Surrogate-model predictions

Calculations on a K (110) (Im-3m)/WP₂ (111) (Cmc2₁) junction with estimated r²SCAN+rVV10 yield a work of separation of 1.1 J/m².

Calculations on a ZrMo₂ (111) (Fd-3m)/CsN₃ (110) (I4/mcm) junction with estimated r²SCAN+rVV10 (remark: this method failed a lab check: work of separation) yield a work of separation of 0.9 J/m².